ML estimates for possibly hypothetical materials (not first-principles results):

[ML-r2SCAN+rVV10] NaZnAs(110) surface (space group F-43m): ionization potential (IP) = 3.60 eV
[ML-r2SCAN] strontium difluoride(111) surface (space group Pbcn): ionization potential (IP) = 7.84 eV
[ML-r2SCAN+rVV10] Al3In4As4P3(10-17) surface (space group R-3m): ionization potential (IP) = 5.24 eV
[ML-r2SCAN] ZnAlSiAs3(100) surface (space group P2_1): ionization potential (IP) = 5.38 eV
[ML-r2SCAN+rVV10] Sc2CF2(10-17) surface (space group R-3m): ionization potential (IP) = 4.43 eV
[ML-r2SCAN+rVV10] strontium silicofluoride(11-20) surface (space group R-3m): ionization potential (IP) = 9.41 eV
[ML-r2SCAN] CaLaCuSe2S(130) surface (space group Cmcm): ionization potential (IP) = 4.39 eV
[ML-r2SCAN+rVV10] Dy2Se2O(011) surface (space group Immm) (remark: 4f levels left out): ionization potential (IP) = 5.92 eV
[ML-r2SCAN+rVV10] NaAgSb2Se4(110) surface (space group Imma): ionization potential (IP) = 4.54 eV
[ML-r2SCAN+rVV10] Si9O17Te (space group P21), (102) surface: ionization potential (IP) = 6.18 eV
[ML-r2SCAN+rVV10] BaCd2Sb2(10-11) surface (space group P-3m1): ionization potential (IP) = 3.87 eV
[ML-r2SCAN+rVV10] TlSbTe2 (space group Fd-3m), (311) surface: ionization potential (IP) = 4.57 eV
[ML-r2SCAN] RuS2 (space group Pnma), (001) surface: ionization potential (IP) = 5.19 eV
[ML-r2SCAN+U] Al2GaFe3O9(21-1) surface (space group P2/c): ionization potential (IP) = 6.45 eV
[ML-r2SCAN+rVV10] NaI2O2 (space group Pnma), (001) surface: ionization potential (IP) = 5.57 eV
[ML-r2SCAN+rVV10] SrGe3Se4(01-18) surface (space group R-3m): ionization potential (IP) = 4.20 eV